formula; space group; theory; remark; result
C26H34I2As6Ni; P-1; ML-r2SCAN+rVV10; -; electron effective mass 5.5 m_e
Fm-3m Ag(111) on Pm-3m CsHgF3(100); -; ML-r2SCAN+rVV10; this method failed a lab check; work of separation 1.36 J/m2